# Approximate values from a learned model for real and hypothetical materials (not simulated directly)

cubic TaBiK$_2$O$_6$ (Fm$\bar{3}$m, cubic) was studied in ML-r2SCAN meta-GGA, where its G equals 111 GPa.
cubic Re$_2$V$_4$MgH$_4$ (Ia$\bar{3}$, cubic) was studied in ML-r2SCAN meta-GGA, where its G equals 90 GPa.
monoclinic Ga$_2$Ag$_2$Te$_3$Se (C2, monoclinic) was studied in ML-r2SCAN meta-GGA, where its G equals 17.4 GPa.
hexagonal manganese monosilicide (P6/mmm, hexagonal) was studied in ML-r2SCAN meta-GGA, where its G equals 109 GPa.
Within ML-r2SCAN+rVV10, tetragonal HgTb$_5$Se$_4$ (I4/m, tetragonal) is found to have a G of 43.7 GPa.
monoclinic Zr$_5$YP$_6$ (C2/m, monoclinic) was studied in ML-r2SCAN meta-GGA, where its G equals 80 GPa.
monoclinic PtPdYAs$_2$ (P2$_1$/c, monoclinic) was studied in ML-r2SCAN+rVV10, where its G equals 32.9 GPa.
Within ML-r2SCAN meta-GGA, AgV3O8 (P21/m) is found to have a G of 26.1 GPa.
hexagonal IrCa$_9$ (P6$_3$/mcm, hexagonal) was studied in ML-r2SCAN meta-GGA, where its G equals 10.1 GPa.
Within ML-r2SCAN meta-GGA, orthorhombic ZrPa$_2$N$_3$ (Immm, orthorhombic) is found to have a G of 116 GPa.
Within ML-r2SCAN+rVV10, orthorhombic Sb$_4$Te$_4$PdRh$_3$ (Cmcm, orthorhombic) is found to have a G of 53 GPa.
Within ML-r2SCAN+rVV10, triclinic SbHo$_3$Se$_6$ (P$\bar{1}$, triclinic) is found to have a G of 24.4 GPa.